compound, symmetry, system, theory, remark, result
TiS₂ contact to single-layer PdSe₂, -, -, ML-r²SCAN+rVV10, -, unrelaxed work of separation 0.28 J/m²
rhombohedral Al₄C₃(0001)/orthorhombic As₂O₅(100) heterojunction, -, -, ML-r²SCAN+rVV10 with HSE06 band edges, -, valence offset (film less substrate) 2.98 eV
Rb2Co2PaO6, Cm, -, ML-r²SCAN+U, without LO-TO splitting, highest zone-center phonon 700 cm-1
junction between KTa₀.₂₅Sb₀.₇₅O₃ and KTa₀.₇₅Sb₀.₂₅O₃ (substrate: KTa₀.₅Nb₀.₅O₃(001)), -, -, an ML model of a dielectric-dependent hybrid with spin–orbit coupling, this method failed a lab check, electron barrier from the first layer into the second 1.22 eV
Y(10-10) contact to single-layer BiOCl, -, -, ML-r²SCAN+rVV10, -, unrelaxed work of separation 5.31 J/m²
(110) Ga₄NiMg surface, I4/mcm, -, ML-RPBE, -, adsorption energy of H by RPBE -0.05 eV
RhRuZn₆Sr₆, Amm2, -, ML-r2SCAN meta-GGA, -, shear modulus 17.5 GPa
La3Cr on amorphous SiO2, -, -, ML-r2SCAN meta-GGA, a learned potential made the glass; this method failed a lab check, effective work function 3.12 eV
Li-terminated LiAlO₂(101)/Ag(001) interface, -, -, ML-r²SCAN+rVV10 with HSE06 band edges, -, electron barrier 2.90 eV
Mo₂CoFeSe₄S₄, P1, -, ML-r²SCAN+rVV10, -, formation energy -0.56 eV/atom
C₂₂H₁₃IO₂, P-1, "(H_I + I_H) defect complex, charge: 0", ML-r2SCAN meta-GGA, -, energy to exchange two nearby atoms 1.77 eV
amorphous Ge28P19Sn39Se14, -, -, ML-r²SCAN+rVV10, a learned potential made the glass, density 5.29 g/cm³